Rough figures, taken from calculations and perturbed at random

HfO2 (P21/c), Sn migration by the vacancy mechanism, monoclinic, on Hf's site, paired with a vacancy of Hf, charge -4 by approximate HSE06 => migration barrier (along [0 0 1]) 2.37 eV